All values below are estimates from a machine-learned model of what the named method would give, not calculations or measurements. Some random noise has been added.

The value we adopt for the ML-predicted HSE complex binding energy (neutral pair from neutral constituents, positive means attraction) of Si-site Co adjacent to Si-site vanadium in zinc-blende Si₀.₅Ge₀.₅ (ordered alloy phase) is 1.11 eV.
The ML-predicted HSE functional places the neutral-interstitial binding energy for diamond cubic Si (Fd-3m) containing the copper interstitial attached to a vacancy whose nearest neighbours include two N at about 2.65 eV.
[ML-predicted HSE] The capture energy (drop in energy on adding one neutral interstitial to the neutral cluster) for a dopant-vacancy complex of composition Te4V in Ge after capturing the hydrogen interstitial is 1.3 eV.
The entry for interstitial lithium bound to the dopant-decorated vacancy S4V in Ge records the ML-predicted HSE interstitial binding energy (relative to the existing neutral cluster and a distant neutral interstitial, positive if bound) as about 1.68 eV.
Q: What is the ML-predicted HSE trap binding energy (last interstitial only, all species neutral, positive if trapped) for the vanadium interstitial held at a vacant site bordered by three As in substitutional positions in diamond cubic Si (Fd-3m, #227)? A: about 1.8 eV.
ML-predicted HSE | substitutional hafnium on the germanium site neighboring substitutional strontium on the silicon site (HfGe–SrSi) in zinc-blende SiGe (an ordered alloy) | pairing energy (positive if bound) for neutral pair from neutral constituents | 2.3 eV
For the Na$_{\mathrm{i}}$-Cu$_{\mathrm{i}}$ complex in zinc-blende Si$_{0.5}$Ge$_{0.5}$ (F$\bar{4}$3m, alloy with ordered site occupancy), we find the ML-predicted HSE association energy for neutral pair from neutral constituents (positive means attraction) to be 1.3 eV.
Estimated interstitial-to-cluster binding energy for the Te2V complex in diamond-cubic Ge (Fd-3m) after capturing the C_i defect (remark: all defects neutral) (ML-predicted HSE): about 1.8 eV.
For a dopant-vacancy complex of composition BeN2V in Si (silicon), the ML-predicted HSE vacancy-dopant cluster binding energy (amount by which the neutral cluster lies below all its isolated neutral parts) is 6.3 eV.
Our ML-predicted HSE estimate of the sequential binding energy (energy with which the preformed neutral cluster holds one further neutral interstitial) for diamond cubic Si (Fd-3m) containing the platinum interstitial attached to the BiV complex is 3.6 eV.
The entry for an interstitial boron atom held at a vacancy with two B on neighbouring lattice sites in Ge (remark: all defects neutral) records the ML-predicted HSE interstitial-to-cluster binding energy as 5.2 eV.
In the ML-predicted HSE description of interstitial Li next to interstitial Ru in diamond-cubic Ge (Fd-3m), the pair binding energy (neutral pair from neutral constituents, energy released on pairing) is 1.35 eV.
For N on Si's site next to Sb on Si's site in zinc-blende SiGe (F-43m, an ordered alloy), we find the ML-predicted HSE binding energy (positive if they attract) (between neutral defects) to be about 0.84 eV.
The total binding energy (fully separated minus clustered, neutral charge states throughout) that ML-predicted HSE assigns to a complex of one vacancy and one Bi and three N on adjoining lattice sites in Si is about 9.81 eV.
With the ML-predicted HSE functional, the binding energy of the complex for neutral defects (positive if bound) for interstitial Li next to interstitial O in zinc-blende SiGe (F-43m, an ordered alloy) works out to 0.8 eV.
For a vacant site bordered by four In in substitutional positions in diamond-cubic Ge (Fd-3m) after capturing one titanium atom in an interstitial position, the ML-predicted HSE sequential binding energy (energy with which the preformed neutral cluster holds one further neutral interstitial) is 1.7 eV.
